Estimates from a network trained on simulations for materials that may not exist (not calculations):

SrZrO3/PbSnO3 on Ba0.5Ca0.5SnO3(001) by an ML model of a dielectric-dependent hybrid + SOC (remark: this method failed a lab check) → conduction band discontinuity ΔEc (positive if higher in PbSnO3) -1.83 eV
interface of β-AlIn0.5Ga0.5O3 with β-Al0.25In0.5Ga1.25O3 (substrate: β-Al0.5Ga1.5O3(−201)) by an ML model of a dielectric-dependent hybrid + SOC (remark: this method failed a lab check) → conduction band discontinuity ΔEc (positive if higher in β-Al0.25In0.5Ga1.25O3) -0.33 eV
interface of La0.5Y0.5Al0.5Ga0.5O3 with Sr0.5Pb0.5HfO3 (substrate: NaTa0.25Sb0.75O3(001)) by an ML model of a dielectric-dependent hybrid + SOC (remark: this method failed a lab check) → conduction band discontinuity ΔEc (positive if higher in Sr0.5Pb0.5HfO3) -1.97 eV
interface of Ca0.5Pb0.5HfO3 with SrZr0.75Hf0.25O3 (substrate: PbZr0.5Hf0.5O3(001)) by an ML model of a dielectric-dependent hybrid + SOC (remark: this method failed a lab check) → conduction band discontinuity ΔEc (positive if higher in SrZr0.75Hf0.25O3) 0.17 eV
interface of La0.5Y0.5Al0.5In0.5O3 with AgNbO3 (substrate: SrTiO3(001)) by an ML model of a dielectric-dependent hybrid + SOC (remark: this method failed a lab check) → conduction band discontinuity ΔEc (positive if higher in AgNbO3) -3.18 eV
β-Lu2O3/β-Al1.5In0.5O3 on β-Al0.5Ga1.5O3(010) by an ML model of a dielectric-dependent hybrid + SOC (remark: this method failed a lab check) → conduction band discontinuity ΔEc (positive if higher in β-Al1.5In0.5O3) -0.87 eV
interface of PbHf0.75Sn0.25O3 with BaTiO3 (substrate: LaScO3(001)) by an ML model of a dielectric-dependent hybrid + SOC (remark: this method failed a lab check) → conduction band discontinuity ΔEc (positive if higher in BaTiO3) -0.65 eV
interface of Sr0.5Pb0.5Zr0.25Ti0.75O3 with BaTiO3 (substrate: KTaO3(001)) by an ML model of a dielectric-dependent hybrid + SOC (remark: this method failed a lab check) → conduction band discontinuity ΔEc (positive if higher in BaTiO3) -0.14 eV
interface of β-AlGaO3 with β-Al0.5In0.5GaO3 (substrate: β-Al1.25In0.5Ga0.25O3(−201)) by an ML model of a dielectric-dependent hybrid + SOC (remark: this method failed a lab check) → conduction band discontinuity ΔEc (positive if higher in β-Al0.5In0.5GaO3) -0.64 eV
interface of CaHfO3 with K0.5Ag0.5NbO3 (substrate: SrTiO3(001)) by an ML model of a dielectric-dependent hybrid + SOC (remark: this method failed a lab check) → conduction band discontinuity ΔEc (positive if higher in K0.5Ag0.5NbO3) -3.35 eV
interface of NaTa0.5Sb0.5O3 with BaTiO3 (substrate: NdGaO3(001)) by an ML model of a dielectric-dependent hybrid + SOC (remark: this method failed a lab check) → conduction band discontinuity ΔEc (positive if higher in BaTiO3) -1.25 eV
interface of Sr0.5Pb0.5Sn0.5Ti0.5O3 with Sr0.5Ca0.5ZrO3 (substrate: Sr0.5Pb0.5SnO3(001)) by an ML model of a dielectric-dependent hybrid + SOC (remark: this method failed a lab check) → conduction band discontinuity ΔEc (positive if higher in Sr0.5Ca0.5ZrO3) 1.10 eV
AgTaO3/KTa0.25Nb0.75O3 on SrTiO3(001) by an ML model of a dielectric-dependent hybrid + SOC (remark: this method failed a lab check) → conduction band discontinuity ΔEc (positive if higher in KTa0.25Nb0.75O3) -0.79 eV
interface of PbZr0.75Sn0.25O3 with KTa0.5Sb0.5O3 (substrate: Sr0.5Ca0.5Zr0.25Ti0.75O3(001)) by an ML model of a dielectric-dependent hybrid + SOC (remark: this method failed a lab check) → conduction band discontinuity ΔEc (positive if higher in KTa0.5Sb0.5O3) 0.82 eV
interface of KSbO3 with KNbO3 (substrate: NdGaO3(001)) by an ML model of a dielectric-dependent hybrid + SOC (remark: this method failed a lab check) → conduction band discontinuity ΔEc (positive if higher in KNbO3) 1.77 eV
interface of PbZr0.25Ti0.75O3 with Ba0.5Ca0.5TiO3 (substrate: GdScO3(001)) by an ML model of a dielectric-dependent hybrid + SOC (remark: this method failed a lab check) → conduction band discontinuity ΔEc (positive if higher in Ba0.5Ca0.5TiO3) 0.08 eV